Surrogate-model predictions

| Compound | Theory | Remark | Result |
|---|---|---|---|
| Pt (111) [Fm-3m] on top of Mo5Ge3 (100) [I4/mcm] | ML-r2SCAN+rVV10 | - | work of separation per unit area 3.63 J m-2 |
| Bi (01-12) [R-3m] on top of ZrSiSe (001) [P4/nmm] | ML-r2SCAN+rVV10 | - | work of separation per unit area 0.32 J m-2 |
| Hf (0001) [P6_3/mmc] on top of LiPd (10-10) [P-6m2] | ML-r2SCAN+rVV10 | - | work of separation per unit area 4.15 J m-2 |
| Cu2SnTe3 (010) [Imm2] on top of Xe (111) [Fm-3m] | ML-r2SCAN+rVV10 | this method failed a lab check: work of separation | work of separation per unit area 0.15 J m-2 |
| Ti3AlN (110) [Pm-3m] on top of Ir (111) [Fm-3m] | ML-r2SCAN+rVV10 | - | work of separation per unit area 5.81 J m-2 |
| Pb (001) on a B-terminated CuAl2-structured Mo2B (001) substrate | ML-r2SCAN+rVV10 | this method has passed no lab check, and failed one on pairs that react | interface separation energy 1.6 J m-2 |
| Ti3SiC2 (0001) [P6_3/mmc] on top of As (0001) [R-3m] | ML-r2SCAN+rVV10 | - | work of separation per unit area 2.63 J m-2 |
| YCu5 (10-10) [P6/mmm] on top of ScGe2 (010) [Cmcm] | ML-r2SCAN+rVV10 | - | work of separation per unit area 2.96 J m-2 |
| Be(0001) on SiC(11−20) (4H structure) | ML-r2SCAN+rVV10 | this method failed its lab check | interface separation energy 2.45 J m-2 |
| Y3Ge5 (011) [Fdd2] on top of NbN (100) [Fm-3m] | ML-r2SCAN+rVV10 | - | work of separation per unit area 1.57 J m-2 |
| LiGa (110) [Fd-3m] on top of Ni3Si (110) [Pm-3m] | ML-r2SCAN+rVV10 | - | work of separation per unit area 3.45 J m-2 |
| Ti (0001) [P6_3/mmc] on top of V3Sb (100) [Pm-3n] | ML-r2SCAN+rVV10 | - | work of separation per unit area 4.38 J m-2 |
| Cmcm BaPd(010) on Cmcm NbB(111) | ML-r2SCAN+rVV10 | - | work of separation per unit area 1.53 J m-2 |
| Sr (111) on an α-MoB-structured WB (112) substrate | ML-r2SCAN+rVV10 | this method has passed no lab check, and failed one on pairs that react | interface separation energy 2.17 J m-2 |
| Nb5Se4 (100) [I4/m] on top of Nb2B3 (010) [Cmcm] | ML-r2SCAN+rVV10 | - | work of separation per unit area 1.91 J m-2 |
| YNi2 (100) [Fd-3m] on top of ZrB2 (11-20) [P6/mmm] | ML-r2SCAN+rVV10 | - | work of separation per unit area 3.86 J m-2 |